Estimates, from a fitted model

For each compound: ML-estimated linear thermal expansion coefficient [10⁻⁶/K]; ML-estimated formation enthalpy [eV atom⁻¹]
Bi5 La3 O12, 11.2 -2.2
In2 K10 P6 Zn1, 27.5 -0.53
Cr$_{0.93}$Fe$_{0.07}$, 8.5 0.09
TaCo0.0497C0.9443, 7.2 -0.68